Estimated by a model fitted to DFT

trigonal CaMg2As2(0001) deposited on tetragonal WO3(001) / ML-r2SCAN+rVV10 / work of separation 0.8 J/m²
hexagonal NiAs(10-10) deposited on cubic Ge(111) / ML-r2SCAN+rVV10 (remark: this method failed a lab check: work of separation) / work of separation 1.5 J/m²
cubic PdCu3(110) deposited on orthorhombic CaCl2(010) / ML-r2SCAN+rVV10 (remark: this method failed a lab check: work of separation) / work of separation 0.7 J/m²
body-centered cubic Ta(100) deposited on tetragonal Mn2Au(001) / ML-r2SCAN+rVV10 / work of separation 4.7 J/m²
tetragonal W2B(101) deposited on monoclinic Nb2Se(001) / ML-r2SCAN+rVV10 / work of separation 2.5 J/m²
P2/c GdTaO4(010) on C2/c SrAl4O7(110) / ML-r2SCAN+rVV10 / work of separation 1.6 J/m²
tetragonal Mo5Si3(100) deposited on WC-type ZrTe(10-11) / ML-r2SCAN+rVV10 / work of separation 3.1 J/m²
SnSe(100) (Pnma) deposited on tetragonal CdZnTe2(112) [zincblende (110)] / ML-r2SCAN+rVV10 / work of separation 0.3 J/m²
hexagonal Ru(0001) deposited on orthorhombic RuSb2(101) / ML-r2SCAN+rVV10 (remark: this method failed a lab check: work of separation) / work of separation 3 J/m²
tetragonal TaRu(110) deposited on trigonal BaMg2Sb2(0001) / ML-r2SCAN+rVV10 (remark: this method failed a lab check: work of separation) / work of separation 2.1 J/m²
tetragonal ZrS(001) deposited on cubic TmAu(110) / ML-r2SCAN+rVV10 / work of separation 1.5 J/m²
delafossite-structured PtCoO2(01−12)–Sn(100) interface / ML-r2SCAN+rVV10 (remark: this method has passed no lab check, and failed one on pairs that react) / work of separation 1.5 J/m²